Surrogate-model predictions

ML-r2SCAN+rVV10 predicts that MnF2 (100) [P4_2/mnm] covered by TiNiSn (110) [F-43m] has an interface separation energy of 1.45 J m-2. ML-r2SCAN+rVV10 predicts that I4/mcm CuAl2(101) on Pm-3m NiAl(110) has an interface separation energy of 2.9 J m-2. ML-r2SCAN+rVV10 gives Rh (111) bonded to Co-ended CoSi (111) (remark: this method has passed no lab check, and failed one on pairs that react) a work of interfacial separation per unit area of 4.25 J m-2. ML-r2SCAN+rVV10 gives RbSmS2 (0001) [R-3m] covered by Mo3Ga (100) [Pm-3n] (remark: this method failed a lab check: work of separation) an interface separation energy of 0.41 J m-2.